Properties predicted by machine learning for known or invented materials:

crystal	functional	remark	per-atom formation energy [eV per atom]
amorphous 63TiO<sub>2</sub>–29HfO<sub>2</sub>–8PbO (mol%)	ML-r²SCAN+rVV10	a learned potential made the glass	-3.34
Co<sub>45</sub>Fe<sub>21</sub>Nb<sub>15</sub>Y<sub>19</sub> amorphous alloy	ML-DFT (r2SCAN)	a learned potential made the glass	0.08
amorphous In42Ga33Ge16Sn9 oxide	ML-r²SCAN+rVV10	a learned potential made the glass	-1.84
amorphous W64P30B6	ML-DFT (r2SCAN)	a learned potential made the glass	0.06
amorphous Si90Ca10 oxynitride with 28% N	ML-r²SCAN+rVV10	a learned potential made the glass	-2.40
amorphous Ta63Al37 oxide	ML-r²SCAN+rVV10	a learned potential made the glass	-3.07
a-Sb<sub>51</sub>Si<sub>18</sub>Te<sub>31</sub>	ML-r²SCAN+rVV10	a learned potential made the glass	0.09
a-Ga<sub>43</sub>Ge<sub>36</sub>Te<sub>21</sub>	ML-r²SCAN+rVV10	a learned potential made the glass	-0.02
a-In<sub>9</sub>Ga<sub>12</sub>Te<sub>79</sub>	ML-r²SCAN+rVV10	a learned potential made the glass	-0.11
a-Si<sub>0.68</sub>Al<sub>0.32</sub>O<sub>0.55</sub>N<sub>0.86</sub>	ML-r²SCAN+rVV10	a learned potential made the glass	-1.82
amorphous 62.7ZnO–16.2HfO<sub>2</sub>–8.1In<sub>2</sub>O<sub>3</sub>–13GeO<sub>2</sub> (mol%)	ML-r²SCAN+rVV10	a learned potential made the glass	-2.03
amorphous 23.9Al<sub>2</sub>O<sub>3</sub>–21B<sub>2</sub>O<sub>3</sub>–34.8SiO<sub>2</sub>–20.3HfO<sub>2</sub> (mol%)	ML-r²SCAN+rVV10	a learned potential made the glass	-3.02
amorphous Al83W17 oxynitride with 50% N	ML-r²SCAN+rVV10	a learned potential made the glass	-2.08
Co<sub>56</sub>Ta<sub>23</sub>Hf<sub>21</sub> amorphous alloy	ML-DFT (r2SCAN)	a learned potential made the glass	-0.06
amorphous Mg92La8 oxynitride with 35% N	ML-r²SCAN+rVV10	a learned potential made the glass	-2.01
amorphous 46.1La<sub>2</sub>O<sub>3</sub>–34.4SnO<sub>2</sub>–10.2Al<sub>2</sub>O<sub>3</sub>–9.4ZnO (mol%)	ML-r²SCAN+rVV10	a learned potential made the glass	-3.11